Estimates for ideal, clean interfaces

- TiB2(0001)/InTe(100) junction: ML-estimated r2SCAN+rVV10 ideal work of separation (W_sep) 2.9 J/m^2
- Ag(001) bonded to HfO2(100) (polar orthorhombic hafnia structure): ML-estimated r2SCAN+rVV10 (remark: this method failed a lab check: a work of adhesion's change between two substrates) separation work 0.7 J/m^2
- PrMg2(110)/Sm(0001) junction: ML-estimated r2SCAN+rVV10 ideal work of separation (W_sep) 2 J/m^2
- K(110)/NiSb2(010) junction: ML-estimated r2SCAN+rVV10 ideal work of separation (W_sep) 1.2 J/m^2
- Nb(110)/NbB2(0001) junction: ML-estimated r2SCAN+rVV10 ideal work of separation (W_sep) 6.2 J/m^2
- InBi(102)/Rb2Se(111) junction: ML-estimated r2SCAN+rVV10 (remark: this method failed a lab check: work of separation) ideal work of separation (W_sep) 0.4 J/m^2
- InI(001)/CaCrO4(100) junction: ML-estimated r2SCAN+rVV10 ideal work of separation (W_sep) 0.5 J/m^2
- P63/mmc Mg(0001) on I-42d AgAlS2(101): ML-estimated r2SCAN+rVV10 (remark: this method failed a lab check: work of separation) ideal work of separation (W_sep) 1.1 J/m^2
- ScAlO3(110)/ZnTiO3(0001) junction: ML-estimated r2SCAN+rVV10 ideal work of separation (W_sep) 1.8 J/m^2
- P63/mmc Hf(10-10) on Pnma SrY2O4(100): ML-estimated r2SCAN+rVV10 (remark: this method failed a lab check: work of separation) ideal work of separation (W_sep) 1.6 J/m^2
- Pd13Te3(111)/hexagonal Co(0001) junction: ML-estimated r2SCAN+rVV10 ideal work of separation (W_sep) 2.9 J/m^2
- In(110)/RbHoO2(10-14) junction: ML-estimated r2SCAN+rVV10 (remark: this method failed a lab check: work of separation) ideal work of separation (W_sep) 0.6 J/m^2